Rough figures, taken from calculations and perturbed at random

## 4H-CSi, pair made of a Si-site vacancy and a B atom occupying a Si lattice site
approximate DFT-HSE06 results
remark: B_Si–v_Si can rearrange into a lower defect; v_Si can rearrange into a lower defect
binding energy ((B_{Si}-V_{Si})^{-3} formed from B_{Si}^{-1} + V_{Si}^{-2}, energy cost of separating the pair): -0.61 eV

## α-quartz GeO2, Cu_{i} migration, +2 charge state, unpaired electrons: 1
approximate DFT-r2SCAN results
migration barrier height along [0 0 1]: 0.21 eV

## hexagonal La2O3, Pt_{i} migration, neutral
approximate DFT-HSE06 results
migration barrier within the (0 0 1) plane: 1.36 eV

## rhombohedral perovskite AlLaO3, pair made of a H interstitial defect and a N atom occupying an O lattice site
approximate DFT-HSE06 results
binding energy ((N_{O}-H_{i})^{0} formed from N_{O}^{-1} + H_{i}^{+1}, energy cost of separating the pair): 1.64 eV